Surrogate-model predictions

formula	method	remark	work of separation W<sub>sep</sub> [J/m^2]
Al-terminated Ti<sub>2</sub>AlN (0001) with a Pd (001) overlayer	ML-predicted r²SCAN+rVV10	this method has passed no lab check, and failed one on pairs that react	5.1
InTe (110) (Fm-3m) deposited on Ti<sub>3</sub>Se<sub>4</sub> (10-10) (P6<sub>3</sub>/m)	ML-predicted r²SCAN+rVV10	-	1
Y(0001) on TiO2-ended BaTiO3(001) (cubic perovskite structure)	ML-predicted r²SCAN+rVV10	this method failed a lab check: a work of adhesion's change between two substrates	3.1
TaN (10-10) (P-6m2) deposited on InGaO<sub>3</sub> (11-20) (P6<sub>3</sub>/mmc)	ML-predicted r²SCAN+rVV10	this method failed a lab check: work of separation	1.2
TiAl<sub>3</sub> (112) (I4/mmm) deposited on Pd<sub>4</sub>S (110) (P-42<sub>1</sub>c)	ML-predicted r²SCAN+rVV10	-	4
Fm-3m ZrB12(100) on Fm-3m ZrN(100)	ML-predicted r²SCAN+rVV10	-	2.8
YZn (100) (Pm-3m) deposited on ScAlN<sub>2</sub> (100) (Pmc2<sub>1</sub>) [wurtzite (11-20)]	ML-predicted r²SCAN+rVV10	this method failed a lab check: work of separation	2.3
LaTe (100) (Fm-3m) deposited on SnO<sub>2</sub> (110) (P4<sub>2</sub>/mnm)	ML-predicted r²SCAN+rVV10	this method failed a lab check: work of separation	2.3
ThRh<sub>3</sub> (110) (Pm-3m) deposited on V<sub>2</sub>GaC (10-10) (P6<sub>3</sub>/mmc)	ML-predicted r²SCAN+rVV10	-	3.1
NiGe (111) with a Ba (110) overlayer	ML-predicted r²SCAN+rVV10	this method has passed no lab check, and failed one on pairs that react	2
Rb<sub>2</sub>P<sub>3</sub> (111) (Fmmm) deposited on BaZrO<sub>3</sub> (100) (Pm-3m)	ML-predicted r²SCAN+rVV10	-	0.7
VRh<sub>3</sub> (111) (Pm-3m) deposited on MoO<sub>3</sub> (100) (Pnma)	ML-predicted r²SCAN+rVV10	this method failed a lab check: work of separation	1.4
I4/mcm Ta2Ni(110) on Pm-3m RbCaF3(110)	ML-predicted r²SCAN+rVV10	this method failed a lab check: work of separation	1.3
B-terminated Mo<sub>2</sub>B (001) with a Rh (001) overlayer	ML-predicted r²SCAN+rVV10	this method has passed no lab check, and failed one on pairs that react	5.4
Fm-3m Rb2SnCl6(111) on R-3m RbDyO2(0001)	ML-predicted r²SCAN+rVV10	-	0.3
I41/amd WB(001) on F-43m CuCl(110)	ML-predicted r²SCAN+rVV10	this method failed a lab check: work of separation	1.4